Learned estimates of DFT results for materials that may not exist.

Formula, Symmetry, Theory, 66 component of the elastic stiffness tensor in Voigt notation [GPa]
Li₂O₂S, C2/m, ML-r²SCAN+rVV10, 17.4